# A fitted model's guesses for possibly hypothetical materials (not simulated directly)

ML-r2SCAN+rVV10 shifted to the HSE06 gap predicts that Cs2SnCl4 (Cmmm) has a Δn (long-wavelength limit) of 0.03. ML-r2SCAN+rVV10 predicts that HfSbTe4 (C2/m) has a reflectance (λ = 550 nm) of 38 %. ML-r2SCAN+rVV10 shifted to the HSE06 gap predicts that Pr2H3S2N2O2 (P-1) has a limiting efficiency of a 0.5-micrometre-thick solar cell based on the direct absorption spectrum of 0 %. ML-r2SCAN+rVV10 and r2SCAN predicts that CdIn2Se2S2 (Cccm) has an electron polaron binding energy Ep of 16 meV. ML-r2SCAN+rVV10 shifted to the HSE06 gap gives C10H12Br2O8U2 (P-1) an absorption threshold for vertical transitions at α = 10 μm⁻¹ of 4.3 eV. ML-r2SCAN+rVV10 gives Sr2Ca2Mg9Al2Te8S8 (P21) (at 300 K) a LTC along the c-axis of 1.3 W/(m K). ML-r²SCAN gives VAuPt2 (P4/mmm) an elastic modulus c66 of 49 GPa. ML-r²SCAN gives SmPdSn (Pnma) a specific isochoric heat capacity cv at T = 298 K of 0.19 J/g·K.